Estimates from a network trained on simulations for possibly hypothetical materials (not simulated directly).

[ML-DFT (r2SCAN)] InAuAg (I4mm), (001) face: surface energy = 0.7 J/m²